Surrogate-model predictions

strontium(10-11) (P6_3/mmc)/Mg2NF(001) (I4_1/amd); ML-predicted r2SCAN+rVV10 (remark: this method failed a lab check: work of separation); interfacial work of separation 0.86 J/m²
copper diselenide (010) (Pnnm)/tantalum(100) (Im-3m); ML-predicted r2SCAN+rVV10; interfacial work of separation 4.12 J/m²